A fitted model's guesses for possibly hypothetical materials (not simulated directly):

| formula | theory | refractive index |
|---|---|---|
| monoclinic potassium hexabromostannate | ML-r²SCAN and r²SCAN+rVV10 | 1.83 |